Bi2Fe (P31m, no. 157), (10-10) facet by ML-r2SCAN => surface energy σ 0.29 J m-2
CuNi2Ti3 (Cmmm, no. 65), (331) facet by ML-r2SCAN => surface energy σ 1.99 J m-2